Approximate values from a learned model for possibly hypothetical materials.

ML-r2SCAN+rVV10 run on MAX-phase Zr2InN(10-10) on a cubic Ge(111) substrate, fit 2 (remark: this method failed a lab check) finished: work of separation = 1.74 J/m²
ML-r2SCAN+rVV10 run on PbFCl-type NdOCl(001) on a trigonal SrMg2Sb2(0001) substrate (remark: this method failed a lab check) finished: work of separation = 0.38 J/m²
ML-r2SCAN+rVV10 run on hexagonal Ru(0001) on a cubic LaTe(100) substrate (remark: this method failed a lab check) finished: work of separation = 2.37 J/m²
ML-r2SCAN+rVV10 run on tetragonal NbP(001) on a trigonal Ti6O(10-10) substrate (remark: this method failed a lab check) finished: work of separation = 4.23 J/m²
ML-r2SCAN+rVV10 run on cubic TbNiSb(110) on a cubic SrCl2(110) substrate (remark: this method failed a lab check) finished: work of separation = 0.78 J/m²
ML-r2SCAN+rVV10 run on I41/amd Sn(100) on Pnma Ca3SiO(110) (remark: this method failed a lab check) finished: work of separation = 1.30 J/m²
ML-r2SCAN+rVV10 run on monoclinic Nb2O5(001) on an orthorhombic AgCu2PS4(110) substrate (remark: this method failed a lab check) finished: work of separation = 0.37 J/m²
ML-r2SCAN+rVV10 run on orthorhombic IrGe(101) on a tetragonal InGaAs2(100) [zincblende (110)] substrate (remark: this method failed a lab check) finished: work of separation = 1.67 J/m²
ML-r2SCAN+rVV10 run on rhombohedral MoS2(0001) on a trigonal GeO2(10-10) substrate (remark: this method failed a lab check) finished: work of separation = 0.28 J/m²
ML-r2SCAN+rVV10 run on Fm-3m YSb(100) on I-42m Ag2ZnSnS4(001) (remark: this method failed a lab check) finished: work of separation = 0.79 J/m²
ML-r2SCAN+rVV10 run on Pm-3m ZrRh3(100) on I41/a CaMoO4(001) (remark: this method failed a lab check) finished: work of separation = 1.80 J/m²
ML-r2SCAN+rVV10 run on palmierite-type Ba3V2O8(0001) on a cubic InP(110) substrate, fit 2 (remark: this method failed a lab check) finished: work of separation = 0.36 J/m²
ML-r2SCAN+rVV10 run on Pnnm CaCl2(010) on P6/mmm HfB2(0001) (remark: this method failed a lab check) finished: work of separation = 1.20 J/m²
ML-r2SCAN+rVV10 run on cubic LaPt2(100) on an orthorhombic BaTiO3(010) substrate (remark: this method failed a lab check) finished: work of separation = 1.75 J/m²
ML-r2SCAN+rVV10 run on tetragonal SrS2(112) on an orthorhombic YAlO3(001) substrate (remark: this method failed a lab check) finished: work of separation = 1.34 J/m²
ML-r2SCAN+rVV10 run on tetragonal KAlF4(001) on a trigonal CaMg2N2(10-11) substrate (remark: this method failed a lab check) finished: work of separation = 0.36 J/m²
ML-r2SCAN+rVV10 run on monoclinic HfSe3(001) on a monoclinic As2Se3(010) substrate (remark: this method failed a lab check) finished: work of separation = 0.27 J/m²
ML-r2SCAN+rVV10 run on P63mc AlN(0001)A on P21/c Ba2TiO4(010) (remark: this method failed a lab check) finished: work of separation = 1.93 J/m²
ML-r2SCAN+rVV10 run on antiperovskite Sr3BiN(110) on a rhombohedral RbYS2(11-20) substrate, fit 2 (remark: this method failed a lab check) finished: work of separation = 0.70 J/m²
ML-r2SCAN+rVV10 run on spinel MgIn2S4(100) on an orthorhombic Nb3B4(001) substrate (remark: this method failed a lab check) finished: work of separation = 3.01 J/m²
ML-r2SCAN+rVV10 run on Fm-3m Ag(111) on Pm-3m PdCu3(111), fit 3 (remark: this method failed a lab check) finished: work of separation = 2.71 J/m²
ML-r2SCAN+rVV10 run on TiO2(101) [I4_1/amd] on an orthorhombic ZrGeTe4(010) substrate (remark: this method failed a lab check) finished: work of separation = 0.23 J/m²
ML-r2SCAN+rVV10 run on C15 YRh2(111) on a cubic Lu2O3(110) substrate (remark: this method failed a lab check) finished: work of separation = 2.25 J/m²
ML-r2SCAN+rVV10 run on body-centered tetragonal In(101) on a cubic CdS(111)A substrate (remark: this method failed a lab check) finished: work of separation = 0.75 J/m²